This document contains no calculations or measurements, only machine-learned estimates of what each named method would give. Some random noise has been added.

The pair stabilization energy (energy saved by combining two neutral defects into a neutral complex) obtained with estimated HSE06 for the nearest-neighbour configuration of the Al interstitial and the Na interstitial in Ge is 0.96 eV.
In this work, the best-site segregation energy for an interstitial O atom at the interface of HfSn on SiGe(110) (remark: an idealized interface) at the estimated r2SCAN level is -1.7 eV.
For the interstitial binding energy (relative to the existing neutral cluster and a distant neutral interstitial, positive if bound) for the Sb4V cluster in silicon with Zn at an interstitial site attached, the estimated HSE06 value is 3.0 eV.
For a defect pair in SiGe, ordered as zinc blende (the real alloy is random) with a single B interstitial next to Mg substituting for Si, the estimated HSE06 binding energy (separated minus paired, all defects neutral) is 2.1 eV.
The predicted best-site segregation energy for an interface between Eu and SiGe(001) containing an interstitial H atom (remark: an idealized interface), using estimated r2SCAN, is about -2.97 eV.
We report the estimated HSE06 pairing energy (isolated neutral defects minus neutral pair, positive if bound) for the nearest-neighbour pair of the Ag-on-Si substitution and Pt on the Ge sublattice in SiGe, ordered as zinc blende (the real alloy is random) as 0.2 eV.
